| crystal | symmetry | system | theory | remark | result |
|---|---|---|---|---|---|
| In₃Zn₆YSe₂S₁₃ | P2₁, No. 4 | Zn_Se, in the growth regime where the defect forms most readily | ML-r2SCAN with HSE06 band edges | further charges may be stable | ΔH_f (E_F = E_VBM + E_g/2) 1.89 eV |
| Ga₃InO₆ | P1̄, No. 2 | Si_Ga, in the growth regime where the defect forms most readily | ML-r2SCAN with HSE06 band edges | further charges may be stable | ΔH_f (E_F = E_VBM + E_g/2) -1.16 eV |
| WInSrBaO₆ | C2/c, No. 15 | Cs_Sr | an ML model of the study of a defect (r2SCAN, against HSE06's band edges) | further charges may be stable | defect formation energy (DFE) with E_F at the center of the band gap, under defect-favoring growth conditions 0.77 eV |
| SnMgO₃ | R3̄, No. 148 | Oᵢ, in the growth regime where the defect forms most readily | ML-r2SCAN with HSE06 band edges | further charges may be stable | ΔH_f (E_F = E_VBM + E_g/2) 3.37 eV |
| MgBeAl4Se8 | P213 | Al vacancy, in the growth that favours it most | ML-r2SCAN+rVV10 with HSE06 band edges | further charges may be stable | ΔH_f (E_F = E_VBM + E_g/2) 1.26 eV |
| Ca3Dy2Ge3O12 | Ia-3d | interstitial Ca, in the growth that favours it most | ML-r2SCAN with HSE06 band edges | further charges may be stable | ΔH_f (E_F = E_VBM + E_g/2) 2.51 eV |
| Sn₂BaS₃ | P2₁/m, No. 11 | Hgᵢ | an ML model of the study of a defect (r2SCAN+rVV10, against HSE06's band edges) | further charges may be stable | defect formation energy (DFE) with E_F at the center of the band gap, under defect-favoring growth conditions 1.60 eV |
| FeAs₄ | C222₁, No. 20 | Rh_As, in the growth regime where the defect forms most readily | ML-r2SCAN with HSE06 band edges | further charges may be stable | ΔH_f (E_F = E_VBM + E_g/2) 2.01 eV |
| Al₂MgSiN₄ | I4̄2m, No. 121 | Cu_Mg, in the growth regime where the defect forms most readily | ML-r2SCAN with HSE06 band edges | further charges may be stable | ΔH_f (E_F = E_VBM + E_g/2) 1.63 eV |
| Cd₃HgSe₄ | P4̄3m, No. 215 | Tb_Se | an ML model of the study of a defect (r2SCAN+rVV10, against HSE06's band edges, with one trapped carrier's self-interaction removed) | further charges may be stable | defect formation energy (DFE) with E_F at the center of the band gap, under defect-favoring growth conditions 2.81 eV |
| InBO₃ | R3̄c, No. 167 | V_O, in the growth regime where the defect forms most readily | ML-r2SCAN with HSE06 band edges | further charges may be stable | ΔH_f (E_F = E_VBM + E_g/2) 1.53 eV |
| BeCd₂Te₃ | P3₁, No. 144 | Be_Cd, in the growth regime where the defect forms most readily | ML-r2SCAN+rVV10 with HSE06 band edges | further charges may be stable | ΔH_f (E_F = E_VBM + E_g/2) 0.16 eV |
| Y₂BaSi₂S₈ | Cc, No. 9 | V_Si, in the growth regime where the defect forms most readily | ML-r2SCAN+rVV10 with HSE06 band edges | further charges may be stable | ΔH_f (E_F = E_VBM + E_g/2) 1.67 eV |
| KNaCdSnS4 | I-4 | Sb on Sn's site, in the growth that favours it most | ML-r2SCAN+rVV10 with HSE06 band edges | further charges may be stable | ΔH_f (E_F = E_VBM + E_g/2) 0.55 eV |
| Ti₃GeO₈ | C222, No. 21 | N_O, in the growth regime where the defect forms most readily | ML-r2SCAN with HSE06 band edges | further charges may be stable | ΔH_f (E_F = E_VBM + E_g/2) 2.86 eV |
| KGeNbO₅ | P1̄, No. 2 | V_Ge, in the growth regime where the defect forms most readily | ML-r2SCAN with HSE06 band edges | further charges may be stable | ΔH_f (E_F = E_VBM + E_g/2) 4.55 eV |